Surrogate-model predictions

When the complex formed by nickel at an interstitial site and carbon-site titanium (Ni_i–Ti_C) in 4H-carborundum is calculated with ML-estimated HSE06 (remark: shallow levels aren't counted), the (0/+) donor level above the valence band is 1.28 eV. When the complex formed by chlorine at an interstitial site and gallium-site phosphorus (Cl_i–P_Ga) in monoclinic gallium sesquioxide is calculated with ML-HSE06 (remark: shallow levels aren't counted), the (0/+) donor level above the valence band is 3.74 eV. We ran estimated HSE06 on the complex formed by chlorine at an interstitial site and platinum on a lattice site (Cl_i–Pt_Si) in elemental silicon (Si) (remark: shallow levels aren't counted) and found that its (0/+) donor level above the valence band is 0.58 eV. We ran ML-estimated HSE06 on the complex formed by fluorine at an interstitial site and cadmium-site lithium (F_i–Li_Cd) in cadmium(II) telluride (CdTe) (remark: shallow levels aren't counted) and found that its (2-/-) double acceptor level above the valence band is 0.66 eV. When the complex formed by hafnium-site sodium and hafnium-site lutetium (Na_Hf–Lu_Hf) in hafnium(IV) oxide (HfO2) [#29] is calculated with surrogate HSE06 (remark: shallow levels aren't counted), the (0/+) donor level above the valence band is 0.59 eV. When the complex formed by germanium-site titanium and oxygen-site nitrogen (Ti_Ge–N_O) in rutile germanium(IV) oxide is calculated with surrogate HSE06 (remark: shallow levels aren't counted), the (3+/5+) transition level above the valence band is 0.33 eV. When the complex formed by silicon-site lithium and silicon-site germanium (Li_Si–Ge_Si) in beta-trisilicon tetranitride [#176] is calculated with estimated HSE06 (remark: shallow levels aren't counted), the (-/0) acceptor level above the valence band is 0.89 eV. When the complex formed by sulfur-site tellurium and sulfur-site nitrogen (Te_S–N_S) in tungstenite (tungsten(IV) sulfide) [#194] is calculated with surrogate HSE06 (remark: shallow levels aren't counted), the (-/0) acceptor level above the valence band is 0.22 eV. When the complex formed by silicon-site calcium and oxygen-site carbon (Ca_Si–C_O) in alpha-quartz silicon(IV) oxide is calculated with estimated HSE06 (remark: shallow levels aren't counted), the (2-/-) double acceptor level above the valence band is 5.76 eV. When the complex formed by an arsenic vacancy and aluminum-site zirconium (V_As–Zr_Al) in aluminium arsenide (AlAs) is calculated with ML-estimated HSE06 (remark: shallow levels aren't counted), the (+/2+) double donor level above the valence band is 0.8 eV. When the complex formed by scandium-site strontium and scandium-site carbon (Sr_Sc–C_Sc) in bixbyite scandium sesquioxide is calculated with surrogate HSE06 (remark: shallow levels aren't counted), the (+/2+) double donor level above the valence band is 0.51 eV. When the complex formed by sodium at an interstitial site and a nitrogen interstitial (Na_i–N_i) in gallium mononitride (GaN) is calculated with ML-predicted HSE06 (remark: shallow levels aren't counted), the (0/+) donor level above the valence band is 1.81 eV. We ran surrogate HSE06 on the complex formed by chromium at an interstitial site and zirconium-site titanium (Cr_i–Ti_Zr) in m-zirconium(IV) oxide (remark: shallow levels aren't counted) and found that its (-/0) acceptor level above the valence band is 4.25 eV. We ran ML-HSE06 on the complex formed by silicon-site yttrium and silicon-site gallium (Y_Si–Ga_Si) in sinoite (disilicon dinitride oxide) (remark: shallow levels aren't counted) and found that its (2-/-) double acceptor level above the valence band is 2.35 eV. We ran surrogate HSE06 on the complex formed by yttrium-site zinc and yttrium-site tin (Zn_Y–Sn_Y) in cubic yttrium sesquioxide (remark: shallow levels aren't counted) and found that its (2-/0) transition level above the valence band is 4.17 eV. We ran ML-predicted HSE06 on the complex formed by lanthanum-site strontium and oxygen-site silicon (Sr_La–Si_O) in hexagonal lanthanum sesquioxide (remark: shallow levels aren't counted) and found that its (3+/5+) transition level above the valence band is 2.44 eV. We ran surrogate HSE06 on the complex formed by a gallium vacancy and gallium-site lanthanum (V_Ga–La_Ga) in gallium monoarsenide (GaAs) (remark: shallow levels aren't counted) and found that its (-/0) acceptor level above the valence band is 0.26 eV. We ran ML-HSE06 on the complex formed by nickel at an interstitial site and tin-site tantalum (Ni_i–Ta_Sn) in rutile tin(IV) oxide (remark: shallow levels aren't counted) and found that its (+/2+) double donor level above the valence band is 2.06 eV. We ran surrogate HSE06 on the complex formed by lithium at an interstitial site and tungsten on a lattice site (Li_i–W_Ge) in germanium (Ge) (remark: shallow levels aren't counted) and found that its (+/2+) double donor level above the valence band is 0.16 eV. We ran surrogate HSE06 on the complex formed by molybdenum-site tantalum and molybdenum-site strontium (Ta_Mo–Sr_Mo) in 2H-moly disulfide [#194] (remark: shallow levels aren't counted) and found that its (2-/-) double acceptor level above the valence band is 0.82 eV. When interstitial Co next to interstitial Fe in Cu2O [Pn-3m] is calculated with ML-predicted HSE06 (remark: shallow levels aren't counted), the (+/2+) double donor level above the valence band is 0.65 eV. When Al on C's site next to interstitial O in C [Fd-3m] is calculated with estimated HSE06 (remark: shallow levels aren't counted), the (-/0) acceptor level above the valence band is 2.04 eV. We ran ML-HSE06 on the complex formed by copper at an interstitial site and aluminum-site tungsten (Cu_i–W_Al) in alpha-aluminum(III) oxide (remark: shallow levels aren't counted) and found that its (3-/2-) triple acceptor level above the valence band is 7.9 eV. We ran surrogate HSE06 on the complex formed by aluminum-site scandium and aluminum-site magnesium (Sc_Al–Mg_Al) in aluminium nitride (AlN) (remark: shallow levels aren't counted) and found that its (-/0) acceptor level above the valence band is 0.72 eV.